Estimates, from a fitted model

ML-estimated band gap [electronvolts]:
Zn2As0.91Bi1.09S5: 1.75
CuPbTa4O11: 2.33
Sr1.21Eu0.79GeSe4 (space group P2_1, No. 4): 2.03
Cs2Ba3(V2O7)2: 3.10
Sr2PSbS5: 2.39
NaAg3Se2: 0.93
GaGe3O12RbSe2: 4.70
Fe1.8Mg0.38Zn0.02Al0.8O4: 2.13
Li2ZnO2: 4.63
SrSb2S4: 1.78
Ag3BiS3: 1.57
K0.97Cs0.03SrI3: 4.86
BiOCl0.1Br0.9: 2.75
Na0.95Li0.05InSe2O6: 4.76
Na2MgSi2Se6: 2.93
Yb2Bi3Se7I: 0.70
Ca0.9Pb0.1Cl2: 5.77
EuCdGe0.9Sn0.1S4: 2.49
K3Li6Mg2Bi11S23: 1.13
LiRuB14: 1.86
CsAlCuF6: 4.01
Ho3In8Rb3S2Se18: 2.01
Cd3SnTe2Cl6: 2.81
BaBiBrO2: 3.48